Estimates, from a fitted model

# ML-estimated enthalpy of formation [eV/atom]
Na₃LuSe₄: -1.4
RbSnS₃: -0.9
HfAl₂.₅Zn₀.₅: -0.43
Lu₀.₉Sb₀.₁SBr (Pmmn, no. 59): -2.0
As₁₃Pd₄: -0.23
Li₄Hg₅B₁₁IO₂₃: -2.1
RuYb: -0.29
NbTi₂: -0.03